Q: What does ML-DFT-r2SCAN give for the (110) nickel ferrite surface in Imma?
A: The valence band maximum below the vacuum level is 5.28 eV.

Task: estimate the ML-r2SCAN+U+rVV10 result for the (101) Ac₂TiO₅ surface in Pnma.
Answer: valence band maximum below the vacuum level 5.38 eV

Q: What does ML-r2SCAN+rVV10 give for the (101̄) CdH₁₀C₈O₁₂ surface in P1̄?
A: The valence band maximum below the vacuum level is 6.30 eV.

Q: What does ML-DFT-r2SCAN give for the (110) RaBeO₂ surface in I4̄2d?
A: The valence band maximum below the vacuum level is 3.52 eV.